Read every value below as a machine-learned estimate of what the stated method would give, not as a calculation or measurement. Some random noise has been added.

The film-substrate work of separation (including relaxation, with the impurity remaining on the surface where it is more stable) for the Cu(111)/lithium niobate-type LiNbO3(11-20) interface after the addition of H impurities at 1.3e15 cm⁻² (remark: not checked against measurements), according to ML-predicted r2SCAN, is 0.10 J/m².
As for H substituting for O in the first coordination shell of a single Ti vacancy in TiO2 (I41/amd), the defect binding energy (pair and separate parts all uncharged, positive means bound) with ML-predicted HSE06 comes out at 3.30 eV.
What does ML-predicted r2SCAN give for the bulk-to-interface segregation energy of the O interstitial at the SiGe(110) face beneath a layer of ScIr2 (remark: an idealized interface)? about -0.8 eV.
For the Te_Si substitutional defect at the junction of Zn and SiGe(110) (remark: an idealized interface), the dopant segregation energy (positive if the dopant prefers the semiconductor interior to every interface site) at the ML-predicted r2SCAN level of theory is about -1.9 eV.
In this work, the binding energy (separated minus paired, all defects neutral) for the nearest-neighbour pair of an extra Mo atom between lattice sites and the Zn_i defect in Si (Fd-3m) at the ML-predicted HSE06 level is 1.3 eV.
The ML-predicted HSE06 prediction for the defect-defect binding energy of a pair of adjacent defects in bulk 2H-WSe2 comprising a single Co atom replacing W and an extra Cu atom between lattice sites (remark: all defects neutral) is about 1.6 eV.
The ML-predicted r2SCAN functional places the segregation energy (dopant energy at the best interface site minus that inside the semiconductor) for As occupying one Si site at the interface between NbCrN and Si(001) (remark: an idealized interface) at -0.9 eV.
In the ML-predicted HSE06 description of a complex of one F atom in place of a host N atom and a single As atom replacing B at nearest-neighbour separation in bulk hexagonal BN, the pair dissociation energy (energy needed to split the neutral pair into isolated neutral defects) is 4.84 eV.
Modelling Se at a site normally held by Si where ScAl3 (Cu3Au type) meets SiGe(001) (remark: an idealized interface) with ML-predicted r2SCAN, one finds that the dopant segregation energy (best interface site relative to the semiconductor interior, negative if the interface is preferred) is -2.78 eV.
Note that the ML-predicted HSE06 overall binding energy for the vacancy-centred Be4V cluster in Si (remark: all defects neutral) is about 6.0 eV.
For reference, the ML-predicted HSE06 binding energy (neutral pair relative to its separate neutral parts, positive if bound) for substitutional Si on the Mo site and an adsorbed Sc atom on neighbouring sites in monolayer MoTe2 is 3.4 eV.
With the ML-predicted r2SCAN functional, the dopant segregation energy (best interface site relative to the semiconductor interior, negative if the interface is preferred) for the Na_i defect at the interface that Si(110) forms with PdSn3 (relaxed from COD 1536193) (remark: an idealized interface) works out to -1.7 eV.
For the solute segregation energy (energy with the dopant at its preferred interface site less that with it in the semiconductor) for the AuCu (relaxed from COD 9004223)/Si(001) interface with the O_i defect (remark: an idealized interface), the ML-predicted r2SCAN value is -0.62 eV.
Estimated relaxed work of separation (impurity left on the energetically preferred surface) for a film of Os(0001) on B-type pentoxide-type Nb2O5(110) with N at an areal density of 9.5 nm^-2 at the interface (remark: not checked against measurements) (ML-predicted r2SCAN): 0.4 J/m2.
The binding energy (separated minus paired, all defects neutral) obtained with ML-predicted HSE06 for a defect pair in germanium with Te at a site normally held by Ge next to the Zr_Ge substitutional defect is 1.4 eV.
